# Approximate values from a learned model for possibly hypothetical materials (not simulated directly)

When Sr₂Si₂AsP₃ (P4₁2₁2) is calculated with ML-DFT-r2SCAN, the ε_inf is 8.4.

When As₂(CN₂)F₂ (C2/m) is calculated with ML-DFT-r2SCAN, the effective mass of a hole (m*h) is 1.01 m_0.

When an actinium vacancy (V_Ac) in AcZnPuO₆ (P312) is calculated with ML-r2SCAN with HSE06 band edges (remark: further charges may be stable), the donor level (0/+1) above Ev is 1.00 eV.

We ran ML-DD-RSH-CAM on a manganese-for-indium substitution (Mn_In) in InAl₇N₈ (Cm) (remark: further charges may be stable) and found that its acceptor level (−1/0) above Ev is 2.56 eV.

We ran ML-r2SCAN+rVV10 on the Ru (101̄1)–1L GaS interface and found that its unrelaxed interfacial cleavage energy is 1.32 J/m².

We ran ML-DFT-r2SCAN on a neutral phosphorus vacancy (V_P) in MgRuP (P4/nmm) (phosphorus-rich environment) and found that its defect formation energy is 3.37 eV.

We ran ML-DFT-r2SCAN on Ca₂NdRuO₆ (Pc) and found that its ε_inf is 5.19.

When amorphous La2Sr2O5 on GaN is calculated with ML-r2SCAN with hybrid band edges (remark: a learned potential made the glass; this method failed a lab check), the conduction band discontinuity (La₂Sr₂O₅ relative to GaN) is 1.35 eV.

We ran ML-DFT-r2SCAN on amorphous W72B25Ba3 (remark: a learned potential made the glass; the modulus is about 15% above a fully relaxed glass's) and found that its elastic modulus is 230 GPa.

We ran ML-DFT-r2SCAN on Fe in Ir at 650 K and found that its grain boundary segregation free energy is -0.16 eV.

We ran ML-r2SCAN+rVV10 on a (210) slab of PrNiGa (Pnma) and found that its surface energy is 1.30 J/m².

When Y₈In₂Cu₃As₃ (R3m) is calculated with ML-DFT-r2SCAN, the plasma energy ħω_p is 1.92 eV.

When Cl in the Co matrix (T = 400 K) is calculated with ML-DFT-r2SCAN, the grain boundary segregation free energy is -1.27 eV.

We ran ML-DFT-r2SCAN on the (001) surface of LiNdTe5Se (Pmmn) and found that its work function φ is 5.02 eV.

We ran ML-DFT-r2SCAN on amorphous Mg60Fe34Ti6 oxide (remark: a learned potential made the glass) and found that its estimated band gap including tail states is 3.02 eV.

When SrSnO3/KTa0.75Nb0.25O3 on SrTiO3(001) is calculated with an ML model of a dielectric-dependent hybrid with spin–orbit coupling (remark: this method failed a lab check), the conduction-band edge of KTa₀.₇₅Nb₀.₂₅O₃ above that of SrSnO₃ is -0.75 eV.

When amorphous Zr70Ni30 is calculated with ML-DFT-r2SCAN (remark: a learned potential made the glass), the mass density is 7.05 g/cc.

We ran ML-DFT-HSE06 on a (112̄0) slab of CsCrVI₆ (P312) (from the bulk band edges) and found that its ionisation energy is 5.93 eV.

We ran ML-r2SCAN and r2SCAN+rVV10 on GaSiAs (Pmn21) and found that its ε_inf is 11.5.

When ScTaCo2Bi2 (I-42d) is calculated with ML-DFT-HSE06, the total (electronic + ionic) dielectric constant is 28.4.

We ran ML-DFT-r2SCAN on a (112̄0) slab of BaLaMg₃GaS₇ (P6₃mc) (from the bulk band edges) and found that its ionisation energy is 5.98 eV.

We ran ML-DFT-r2SCAN on ZrPdCuIn (F4̄3m) and found that its estimated band gap is 0.00 eV.

We ran ML-r2SCAN+rVV10 on cesium aluminate (R3̄m) and found that its E_form is -2.63 eV per atom.

When Ima2 Ba2In2O5(100) on Cmce P(010) is calculated with ML-r2SCAN+rVV10 (remark: this method failed a lab check), the W_sep is 1.32 J/m².